Estimates, from a fitted model

# ML-estimated forbidden gap [electron volts]; ML-estimated Debye θ [K]; ML-estimated atomic volume Ω [Å³]; ML-estimated rigidity modulus [GPa]; ML-estimated total thermal conductivity [W m⁻¹ K⁻¹]
Cs3TaSe4: 2.8, 110, 39.8, 5.8, 0.64
La1.2Bi0.8S3: 1.2, 251, 24.4, 30.5, 0.8
Cs$_{2}$InAgI$_{6}$: 1.7, 112, 41.9, 7.7, 0.35
Li$_{6}$Zn$_{5}$Si$_{3}$S$_{14}$: 4.1, 366, 19.30, 24.1, 3.0
Ba$_{0.7}$Sr$_{0.3}$GaHSn: 0.46, 272, 23.6, 32.8, 2.5
RuSi$_{0.45}$Ge$_{0.55}$: 0.19, 421, 13.46, 90, 6.4
VOP$_{7}$ [P2$_{1}$/c]: 0.57, 408, 17.78, 38.1, 6.0
SrDy0.85Sc0.15F6: 8.0, 316, 13.66, 29.6, 1.9